Within ML-r2SCAN meta-GGA, Ag1 O6 S1 Sb1 (space group P3̄1c) is found to have a predicted minimum direct band gap with spin-orbit coupling of 1.14 eV.

Within ML-HSE06 hybrid DFT, Br8 Sc2 Sn1 (space group C2/m) is found to have a predicted minimum direct band gap with spin-orbit coupling of 3.14 eV.

Within ML-HSE06 hybrid DFT, As3 O5 (space group P1̄) is found to have a predicted minimum direct band gap with spin-orbit coupling of 4.70 eV.

Rb2HoWO4(PO4) (space group Ibca) was studied in ML-r2SCAN meta-GGA (remark: 4f levels left out), where its predicted minimum direct band gap with spin-orbit coupling equals 5.14 eV.